YHf2Ta3Ir18 [#11] by ML-r2SCAN -> K0 304 GPa
Ag2CuAl [#99], neutral Ag vacancy (V_Ag), Ag-rich by ML-r2SCAN -> energy of formation 0.4 eV
Pt3Ru/a-HfO2 by ML-r2SCAN (remark: a learned potential made the glass) -> unrelaxed interfacial separation energy per unit area 1.6 J/m²
HgCdS (Hg fraction 0.1875)/AlAsSb (Sb fraction 0.1875), pseudomorphic on GaAs(001) by ML-HSE06 with spin–orbit coupling (remark: this method failed a lab check) -> conduction band discontinuity ΔEc (positive if higher in the second layer) 1.0 eV
KNaTlF5 [#15], (100) face by ML-r2SCAN -> ionization potential 7.8 eV
Sr3AlZnIn2Cu2Ag8 [I4mm] by ML-r2SCAN -> ωp 5.1 eV
Ag with Zr in solid solution (400 K) by ML-r2SCAN -> free energy change per solute atom on segregation from the bulk to grain boundaries -0.2 eV
Lu3Mo/a-HfO2 by ML-r2SCAN (remark: a learned potential made the glass) -> unrelaxed interfacial separation energy per unit area 3.8 J/m²